ML-r²SCAN+rVV10 predicts that rhodium dissolved at low concentration in rhombohedral Sb in #166 has a heat of solution from its element of 0.23 eV. ML-r2SCAN gives a dilute Sb solute in Sn in I41/amd a heat of solution from its element of 0.15 eV. ML-r²SCAN+rVV10 predicts that a dilute V solute in Bi in C2/m has a heat of solution from its element of 1.26 eV.